ML-r2SCAN with HSE06's shift predicts that amorphous Ge37Sb16Se47 (remark: a learned potential made the glass; this method failed a lab check) has a predicted Tauc optical gap of 0.75 eV.
ML-r2SCAN with HSE06's shift gives non-crystalline Al₀.₆₅Zr₀.₂₆Si₀.₀₉O₀.₇₆₉N₀.₆₀₄ (remark: a learned potential made the glass; this method failed a lab check) a predicted Tauc optical gap of 3.84 eV.
ML-r2SCAN with HSE06's shift predicts that amorphous Si88Al12 oxide (remark: a learned potential made the glass; this method failed a lab check) has a predicted Tauc optical gap of 7.35 eV.
ML-r2SCAN with HSE06's shift predicts that non-crystalline 49.3La₂O₃·40.3SiO₂·10.4HfO₂ (remark: a learned potential made the glass; this method failed a lab check) has a predicted Tauc optical gap of 5.61 eV.
ML-r2SCAN with HSE06's shift gives amorphous Pb56Nb44 oxide (remark: a learned potential made the glass; this method failed a lab check) a predicted Tauc optical gap of 3.66 eV.
ML-r2SCAN with HSE06's shift gives amorphous Si68Co32 oxynitride with 59% N (remark: a learned potential made the glass; this method failed a lab check) a predicted Tauc optical gap of 3.70 eV.
ML-r2SCAN with HSE06's shift gives non-crystalline 82.7SiO₂·11.7Al₂O₃·5.6CaO (remark: a learned potential made the glass; this method failed a lab check) a predicted Tauc optical gap of 6.95 eV.
ML-r2SCAN with HSE06's shift predicts that non-crystalline 50.8Al₂O₃·41.3SiO₂·7.9B₂O₃ (remark: a learned potential made the glass; this method failed a lab check) has a predicted Tauc optical gap of 6.13 eV.
ML-r2SCAN with HSE06's shift predicts that amorphous Pb38Cu34Nb28 oxide (remark: a learned potential made the glass; this method failed a lab check) has a predicted Tauc optical gap of 3.40 eV.
ML-r2SCAN with HSE06's shift predicts that non-crystalline Ge₁₆Sb₆₄S₂₀ (remark: a learned potential made the glass; this method failed a lab check) has a predicted Tauc optical gap of 0.27 eV.
ML-r2SCAN with HSE06's shift predicts that non-crystalline (Ga₂O₃)₀.₇₈₆(TiO₂)₀.₂₁₄ (remark: a learned potential made the glass; this method failed a lab check) has a predicted Tauc optical gap of 3.89 eV.
ML-r2SCAN with HSE06's shift gives non-crystalline 40.5TiO₂·40.5HfO₂·19Al₂O₃ (remark: a learned potential made the glass; this method failed a lab check) a predicted Tauc optical gap of 4.28 eV.